A fitted model's guesses.

When the (010) surface of orthorhombic BeBi₃Se₂S (space group Cmmm) is calculated with ML-RPBE, the adsorption energy of OH by RPBE is 0.25 eV. We ran ML-r²SCAN+rVV10 with HSE06 band edges on the tetragonal HfO₂ (001)/β-K₂SO₄ (001) interface, coincidence cell 2 and found that its valence offset (film less substrate) is -0.43 eV. We ran ML-RPBE on the (001) surface of Mg12Zn7Al2 (space group Cmmm) and found that its adsorption energy of H by RPBE is 0.03 eV. When Ia-3 Gd2O3(110) on P42/mnm SnO2(110) is calculated with ML-r²SCAN+rVV10 (remark: this method failed a lab check), the work of separation is 1.62 J/m². When monoclinic NiAs₂O₇ (space group P2₁) is calculated with ML-HSE, the electronic permittivity is 4.97. When triclinic Cs₃Na₃Te₅Se₄ (space group P1) is calculated with ML-r²SCAN, the bulk modulus is 13.4 GPa. When the junction between NaTa₀.₂₅Nb₀.₇₅O₃ and CaHf₀.₅Sn₀.₅O₃ on a (001) Ba₀.₅Pb₀.₅TiO₃ substrate is calculated with an ML model of a dielectric-dependent hybrid + spin-orbit coupling (remark: this method failed a lab check), the electron barrier from the first layer into the second is 2.82 eV. When Al0.75Ga0.25As/In0.0625Al0.9375As0.125P0.875 on GaAs(001) is calculated with ML-HSE06 + spin-orbit coupling (remark: this method failed a lab check), the hole barrier from the first layer into the second is 0.41 eV. We ran ML-r²SCAN+U and HSE06 on MgSiVF6 (space group P-31c) and found that its static permittivity is 5.41. When the junction between In₀.₈₁₂₅Al₀.₁₈₇₅As₀.₅P₀.₅ and Zn₀.₃₁₂₅Mg₀.₆₈₇₅Te on a (110) MgSe substrate is calculated with ML-HSE06 + spin-orbit coupling (remark: this method failed a lab check), the hole barrier from the first layer into the second is 0.09 eV. We ran ML-r²SCAN with HSE06 band edges on Eu on Sr's site in SrWO4 (space group I41/a) (remark: further charges may be stable) and found that its transition level above valence band (+1/0) is 2.92 eV. We ran ML-HSE on monoclinic CsEuSbTe₃ (space group P2₁/c) and found that its predicted band gap is 1.34 eV.